Ti₇Hf₈SnC₁₆ [P1̄, #2], (013̄) face by ML-r²SCAN → specific surface energy 1.68 J m⁻²
TlNdMo₂Se₈ [Pbcn, #60], native selenium interstitial (Seᵢ), at the defect's most favorable μ limit by ML-r2SCAN with HSE06 band edges (remark: further charges may be stable) → energy of defect formation with the Fermi level at the gap centre 0.96 eV
CeAg₄Pt₃Cl₂₀ [P2₁/c, #14] by ML-r²SCAN → static dielectric constant 8.1
SrPb₄Se₅ [I4/mmm, #139] by ML-HSE06 → optical permittivity ε_opt 12.7
Pt4NS [P21/c] by ML-PBEsol → K0 224 GPa
BaRuO4 [I41/a] by ML-r2SCAN, quasi-harmonic to first order → average linear CTE at room temperature (r2SCAN) 8.5 ppm/K
Rh3Au on amorphous Al2O3 by ML-r²SCAN (remark: a learned potential made the glass) → work of separation with slabs frozen at the interface geometry 0.89 J m⁻²
a-Si₂₆Ge₉Sb₁₄S₄₃Se₈ by ML-r2SCAN+D3 (remark: a learned potential made the glass) → estimated bandgap without tail states 1.87 eV
Ti [P6₃/mmc, #194], dilute Rh impurity by ML-r²SCAN → solution enthalpy referenced to the pure solute element -0.89 eV
TiSi₂Te₃Se₂S [Cmm2, #35] by ML-r2SCAN+rVV10, quasi-harmonic to first order → average linear CTE at room temperature (r2SCAN) 12.7 ppm/K
CsGaS₂ [I4̄2d, #122], substitutional cobalt impurity at the gallium site (CoGa) by ML-HSE06 (remark: further charges may be stable) → trap level Et − Ev (0/1-) 1.14 eV
RbTaN2 [Fd-3m], neutral N vacancy, N-rich by ML-r2SCANh → energy of formation 4.15 eV
HfTiSi [C2/c], (001) surface by ML-r²SCAN → work function Φ 3.81 eV
KCu14Ge14Te23 [P21] by ML-r2SCAN+rVV10 → shear modulus 22.5 GPa
AgB₂AsS₂ [I4̄m2, #119], at a temperature of 300 K by ML-r2SCAN+rVV10 → isotopically pure κph 4.3 W/(m·K)
junction between In₀.₄₃₇₅Ga₀.₅₆₂₅As₀.₁₈₇₅P₀.₈₁₂₅ and AlAs grown on In₀.₂₅Ga₀.₇₅P(001) by ML-HSE06 with spin–orbit coupling (remark: this method failed a lab check) → barrier height for holes going from In₀.₄₃₇₅Ga₀.₅₆₂₅As₀.₁₈₇₅P₀.₈₁₂₅ to AlAs 0.21 eV
a-As₃₂Si₁₆S₂₈Te₂₄ by ML-HSE06 (remark: a learned potential made the glass) → estimated bandgap without tail states 2.03 eV
Ca7Cu8NiO16 [Pmm2] by ML-PBEsol+U → static dielectric constant 16.9
a-Sb₂₂Ge₁₂Se₆₆ by ML-r2SCAN+rVV10 (remark: a learned potential made the glass) → energy of formation ΔEf -0.17 eV atom⁻¹
BaTi6O13 [C2/m], interstitial Ti by ML-HSE06 (remark: further charges may be stable) → trap level Et − Ev (1+/0) 4.03 eV
junction between β-Al₀.₇₅In₀.₅Ga₀.₇₅O₃ and β-AlInₓGa₁₋ₓO₃ (x = 0.5) grown on β-Ga₂O₃(010) by an ML model of a dielectric-dependent hybrid with spin–orbit coupling (remark: this method failed a lab check) → barrier height for holes going from β-Al₀.₇₅In₀.₅Ga₀.₇₅O₃ to β-AlIn₀.₅Ga₀.₅O₃ 0.09 eV
InGaTe₃ [Cc, #9], (110) face by an ML model of the study of adsorption in HSE06+D4 (starting from r2SCAN's structures) → CO adsorption energy (HSE06+D4) -0.37 eV
FrKNi₃S₄ [Fddd, #70] by ML-r2SCAN+rVV10 → κL (avg., isotopically pure, 300 K, r2SCAN-BTE) 2.45 W/(m·K)
Ta₂Tc₅Ge₂ [I4/mmm, #139], neutral germanium vacancy (VGe), germanium-rich environment by ML-r²SCAN → energy of formation 2.42 eV